ML estimates:

[ML-HSE06 + spin-orbit coupling] Al₀.₇₅Ga₀.₂₅As₀.₉₃₇₅P₀.₀₆₂₅/AlSb heterojunction on a (001) In₀.₅₆₂₅Al₀.₄₃₇₅Sb substrate (remark: this method failed a lab check): conduction band offset Ec(second layer) − Ec(first layer) = 0.8 eV
[ML-r²SCAN+rVV10 with HSE06 band edges] P-3m1 Ag2BaS2(0001) on P-3m1 HfSe2(0001): valence band offset Ev(film) − Ev(substrate) = 0.3 eV
[ML-DFT (r2SCAN)] rhombohedral hafnium tantalum carbide (HfTa₂C₂) (R3̄m, #166), Hf–C exchange defect, charge: 0: formation energy of a close antisite pair = 10.3 eV
[ML-r²SCAN+rVV10] Zr₁₁.₂Al₁₀.₅Hf₇.₆Si₆.₉O₅₆.₇N₇ glass (remark: a learned potential made the glass): ρ = 5.3 g/cm^3